# Estimates from a network trained on simulations

AlPS4 in P-42c, As incorporated on the S sublattice, at the allowed chemical potentials that minimize its formation energy / ML-r2SCAN+rVV10 with HSE06 band edges (remark: further charges may be stable) / midgap formation energy: 1.91 eV
MoSSe in P-3m1, W incorporated on the Mo sublattice / an ML model of the study of a defect (r2SCAN+rVV10, against HSE06's band edges) (remark: further charges may be stable) / energy of formation of the defect with the Fermi energy at the gap centre, in the growth limit that favours it: 0.02 eV
IrP2 in P21/c, N incorporated on the P sublattice, at the allowed chemical potentials that minimize its formation energy / ML-r2SCAN with HSE06 band edges (remark: further charges may be stable) / midgap formation energy: 2.41 eV
S2Sn in P-3m1, native Sn interstitial, at the allowed chemical potentials that minimize its formation energy / ML-r2SCAN+rVV10 with HSE06 band edges (remark: further charges may be stable) / midgap formation energy: 0.17 eV